A fitted model's guesses for known or invented materials (not calculations).

crystal, space group, system, theory, surface energy [J/m²]
(101) CeMoN2 surface, Pnma, -, ML-r2SCAN meta-GGA, 1.7
(0001) Ag2Sn surface, P63/mmc, -, ML-r2SCAN meta-GGA, 0.6
(0001) InBa2SbO6 surface, R-3, -, ML-r2SCAN meta-GGA, 1.3
(111) Hf2La3Hg surface, P4mm, -, ML-r2SCAN meta-GGA, 1.0
(211) K2MgGa3F12 surface, Pn-3m, -, ML-r2SCAN meta-GGA, 0.3
(110) V3CrPd4 surface, Cmmm, -, ML-r2SCAN meta-GGA, 2.0
(101) Sr2ZnSb2 surface, I-42d, -, ML-r2SCAN+rVV10, 0.7
Cu2ZnIn2S5, C2221, (100) surface, ML-r2SCAN meta-GGA, 0.6
Ti3SbB3O13, R3, (0001) surface, ML-r2SCAN meta-GGA, 0.7
(011) Y2Pt2Zn surface, Immm, -, ML-GGA-PBEsol, 1.4
(100) Sr3Tl surface, Pm-3m, -, ML-r2SCAN meta-GGA, 0.4
Ta3W2SiGe2, I4cm, (111) surface, ML-r2SCAN meta-GGA, 2.2
MgCaTe2, I-42d, (100) surface, ML-r2SCAN+rVV10, 0.5
(123) MgGaCrS4 surface, Imma, -, ML-r2SCAN meta-GGA, 0.6
La7O5F11, C2, (210) surface, ML-r2SCAN meta-GGA, 0.7
Li2ZnF4, P4122, (110) surface, ML-r2SCAN meta-GGA, 0.6